* P21/c Pd7Se2(10-1) on R-3m Bi2GeSe4(0001): ML-r2SCAN+rVV10 (remark: this method failed a lab check) work of separation 1.02 J/m²